| formula | functional | remark | density [g/cm³] |
|---|---|---|---|
| amorphous S75B20Mg5 oxynitride with 38% N | ML-r²SCAN+rVV10 | a learned potential made the glass | 2.97 |
| amorphous Ge-Se-Sb-Sr (19 at.% Se, 16 at.% Sb and 12 at.% Sr, balance Ge) | ML-r²SCAN+rVV10 | a learned potential made the glass | 5.14 |